# A fitted model's guesses for possibly hypothetical materials

According to ML-r2SCAN+D3, amorphous Ge46Sb18Te36 (remark: a learned potential made the glass) has an energy of formation (E_form) of 0.06 eV/atom. At the ML-r2SCAN+D3 level, amorphous Sb18Ge20Se52Te10 (remark: a learned potential made the glass) shows an energy of formation (E_form) of -0.15 eV/atom.